Er8V5Bi3TeO17 in C2/m was studied in ML-r2SCAN, where its G-modulus equals 53 GPa.
HfRe2I2 in P-1 was studied in ML-r²SCAN+rVV10, where its G-modulus equals 18.8 GPa.
Within ML-r²SCAN+rVV10, ZnTi(BO3)2 in R-3 is found to have a G-modulus of 85 GPa.
Within ML-r²SCAN+U, Si4Mo6O22F in P2 is found to have a G-modulus of 79 GPa.
Within ML-r2SCAN, Cs2AgAs3O9 in R3 is found to have a G-modulus of 9.9 GPa.
Within ML-r2SCAN, Sr5W3O14 in Cc is found to have a G-modulus of 55 GPa.
Ni3RuAl4 in Pmma was studied in ML-r2SCAN, where its G-modulus equals 95 GPa.
Sc3Rh4Sb in R-3m was studied in ML-r2SCAN, where its G-modulus equals 32.2 GPa.